# A fitted model's guesses for known or invented materials (not simulated directly)

Q: What does ML-DFT (r2SCAN) give for Li1 Se1 Ti2 in Cmcm?
A: The incompressibility is 69 GPa.